Approximate values: calculated results with some random noise added.

What does approximate HSE06+SOC give for the electron barrier from the first layer into the second of the junction between In0.4375Ga0.5625As0.25P0.75 and InGaP (In content 37.5%), pseudomorphic on In0.5Al0.5P(001)? 0.27 eV.
Note that the approximate DFT (r2SCAN) binding energy (positive if they attract) (Ga_Mg(+1) + Ti_Mg(0) → Ga_Mg–Ti_Mg(+1)) for the Ga–Ti complex (Ga_Mg–Ti_Mg) in MgO is 0.32 eV.
This section concerns Na as an interstitial at the interface of Ge on Si(001) (0.84×10¹⁴ per cm²), whose segregation energy (from the interior of Si) in approximate DFT (r2SCAN) is about -0.3 eV.
The approximate DFT (r2SCAN) data give the lowest energy found relative to the nearest pair (charge -2, 3.61 Å apart) for the B–Ga complex (B_C–Ga_Si) in 4H-SiC (P63mc, no. 186) as -0.5 eV.
For the segregation energy per defect for a Σ3(112) grain boundary in Cu with S in hole 1 and O in hole 2 and O for its tight atom, the approximate r2SCAN (VASP, on a learned potential's structure, cutoff ev: 450, mesh ang: 32) value is about -0.9 eV.
Based on approximate HSE06+SOC, the electron barrier from the first layer into the second for the junction between InAsP (P content 18.75%) and InAs, pseudomorphic on InAs(001) is estimated at about 0.2 eV.
For the binding energy (positive if they attract) (between neutral defects) of the P–P complex (P_S–P_S) in 2H-MoS2 (remark: P_S–P_S(0) has its parts in two layers), approximate hybrid DFT (HSE06) yields 0.15 eV.
For the segregation energy at the deepest site for Tl-doped Ni at 500 K, the approximate DFT (r2SCAN) value is about -1.48 eV.
